Estimates only: a machine-learned model predicted what each named method would give, and no value below is a calculation or measurement. Some random noise has been added.

With ML-predicted HSE06, the binding energy (cost of moving the two defects far apart, all species neutral) for a defect pair in monolayer MoSe2 with a single S atom replacing Se next to a single Na adatom is 1.1 eV.
Here the binding energy for interstitial Mn and substitutional H on the O site in adjacent positions in the ZrSiO4 (I41/amd) lattice (remark: all defects neutral) is given by ML-predicted HSE06 as about 2.5 eV.
The ML-predicted HSE06 data give the defect-defect binding energy for the 1NN complex of substitutional N on the O site with interstitial Au in Y2O3 (remark: all defects neutral) as about 2.2 eV.
For the defect-defect binding energy of a single N interstitial directly beside the Au_Cu substitutional defect in Cu2O (Pn-3m) (remark: all defects neutral), ML-predicted HSE06 yields 0.6 eV.
System: Na occupying one W site with a single Au adatom as its nearest neighbour in monolayer WS2; functional: ML-predicted HSE06; neutral-pair binding energy (positive when the pair is more stable than its separate neutral parts): about 1.1 eV.
The short answer is that the ML-predicted HSE06 pair binding energy (neutral charge states, negative if unbound) for the first-neighbour pair formed by one Nb atom in place of a host Si atom and the C_N substitutional defect in Si3N4 is 4.3 eV.
Based on ML-predicted HSE06, the defect-defect binding energy for the nearest-neighbour pair of a single Fe interstitial and one Y atom in place of a host Zr atom in monoclinic ZrO2 (remark: all defects neutral) is estimated at about 4.74 eV.
